# ML estimates for possibly hypothetical materials

[an ML model of the study of adsorption in HSE06 (starting from r²SCAN's structures)] In1 Lu2 O6 Y1 [P-3m1, No. 164], (10-13) face: HSE06 ΔE_ads(F) = 0.28 eV
[ML-r2SCAN] Sc2Zr3S9 [R-3m]: ion-clamped dielectric constant (r²SCAN) = 7.50
[ML-BEEF-vdW, on RPBE's structures] Ag1 Au2 Cd1 Se4 [Pmn2₁, No. 31], (010) face: E_ads(N) from BEEF-vdW = 2.24 eV
[ML-r²SCAN+rVV10] C₁₈H₁₂Br₂Zn₂Ru [P-1, No. 2]: predicted bandgap = 2.68 eV
[ML-r²SCAN on a learned potential's paths] Cr4 Mn1 Ni1 S8 [F-43m, No. 216], Mn interstitial migration, path: the easiest: diffusion barrier = 0.90 eV
[ML-r²SCAN with HSE06 band edges] ZnO(10-10) contacted by Ni₄B₃ (remark: this method failed a lab check): electron injection barrier = -0.08 eV
[an ML model of a dielectric-dependent hybrid + SOC] La0.5Bi0.5ScO3/SrSnO3 on SrSnO3(001) (remark: this method failed a lab check): conduction band discontinuity ΔEc (positive if higher in SrSnO₃) = -0.92 eV
[ML-r2SCAN] As1 Ca1 N1 Zn2 [P2₁, No. 4], interchange of one Zn atom and one N atom, charge: 0: E_f (close antisite pair) = 4.62 eV
[ML-r2SCAN] Ag3 Be1 Ga3 Hg5 S12 [P-62m, No. 189]: electron band mass = 0.155 m_e
[ML-r²SCAN with hybrid band edges] amorphous Ti0.8Hf0.2O2 on InGaAs2 (remark: a learned potential made the glass; this method failed a lab check): conduction band discontinuity ΔEc (positive if higher in Ti₀.₈Hf₀.₂O₂) = 1.57 eV
[ML-r²SCAN+rVV10 with HSE06 band edges] I4/mmm Ba₂ZrO₄(001) contacted by I4/mcm Ir₃Si(001), fit 2 (remark: this method failed a lab check): electron injection barrier = 1.35 eV
[ML-HSE06] amorphous As28Se42Te30 (remark: a learned potential made the glass): predicted bandgap without tail states = 1.69 eV
[ML-r2SCAN] Ca8 Cd1 Co1 O12 [Pca2₁, No. 29], (100) face, from the bulk band edges: ionisation energy = 4.62 eV
[ML-r²SCAN+rVV10] film of TiN(001) on Ni₂Si(100) (Co2Si structure) (remark: this method failed a lab check): W_sep = 2.27 J m⁻²
[ML-r²SCAN+rVV10] Bi2SeS3 [Cmc21], (010) surface: surface energy per unit area = 0.39 J m⁻²
[ML-r²SCAN+rVV10] Hg1 S5 Si1 Zn2 [P1, No. 1], T/K = 300: phonon thermal conductivity of the isotopically pure crystal = 2.09 W/m-K
[ML-r2SCAN] NiGaAl [Pnma]: plasma energy ħω_p = 5.76 eV
[an ML model of a dielectric-dependent hybrid + SOC] interface of SrZrO₃ with K₀.₅Na₀.₅TaO₃, coherently strained to (001)-oriented KNbO₃ (remark: this method failed a lab check): conduction band discontinuity ΔEc (positive if higher in K₀.₅Na₀.₅TaO₃) = -1.76 eV
[ML-r²SCAN+rVV10] Hg1 Mg1 S2 [P-4m2, No. 115], (001) face: ionisation energy = 6.34 eV
[ML-r²SCAN+rVV10 with HSE06 band edges] I-42d CuGaTe₂(103) contacted by R-3m PdCoO₂(0001) (remark: this method failed a lab check): electron injection barrier = 0.85 eV
[ML-r2SCAN] Au3 Pt1 [P6₃/mmc, No. 194], (10-11) face: DFT-r2SCAN adsorption energy of atomic chlorine = -0.51 eV
[ML-HSE06] Cd1 Na2 S2 Sn1 Te2 [C2, No. 5]: predicted bandgap = 2.12 eV
[ML-r2SCAN] Al1 Cu4 Ni7 Te10 [I4/mcm, No. 140]: G-modulus = 28.3 GPa
[ML-r2SCAN] Dy2 Mg1 Rh2 [P4/mbm, No. 127] (remark: 4f levels left out): predicted bandgap = 0.00 eV
[ML-PBEsol] Hf3 P1 [Cmcm, No. 63], (131) face: surface energy per unit area = 2.18 J m⁻²
[ML-r2SCAN] Zr–Ni metallic glass (58 at.% Zr and 42 at.% Ni) (remark: a learned potential made the glass): ρ = 7.34 g/cm^3
[ML-r²SCAN+rVV10] Sb2GeO4 [R-3m], Sb and Ge on each other's sites, charge: 0: E_f (close antisite pair) = 0.64 eV
[ML-r2SCAN] Cu7As [P-6m2]: electrical resistivity at 300 K = 10.2 μΩ cm
[ML-r²SCAN+rVV10] I4₁/a SrZnF₄(101)/P2₁/m ZrSe₃(001) interface (remark: this method failed a lab check): W_sep = 0.36 J m⁻²
[ML-r²SCAN+rVV10] Al2 As1 Sb1 [P2₁2₁2₁, No. 19], (010) face: ionisation energy = 5.33 eV
[ML-r²SCAN+D4] TeO [P3121], (10-10) surface: ionisation energy = 5.30 eV
[ML-r²SCAN+rVV10 with HSE06 band edges] Sn(100) on Ga2O3(010) (β-gallia structure): electron injection barrier = 0.98 eV